{"formula": "SmNiGa", "sg": "Pnma, orthorhombic", "xc": "ML-DFT-r2SCAN", "minimum plasma frequency [eV]": 2.62}
{"formula": "Ba5Ca", "sg": "Cmmm, orthorhombic", "xc": "ML-DFT-r2SCAN", "minimum plasma frequency [eV]": 1.59}
{"formula": "Ag3SeF8", "sg": "C222, orthorhombic", "xc": "ML-DFT-r2SCAN", "minimum plasma frequency [eV]": 0.28}
{"formula": "Ag2Fe4Ga5", "sg": "C2/m, monoclinic", "xc": "ML-DFT-r2SCAN", "minimum plasma frequency [eV]": 2.58}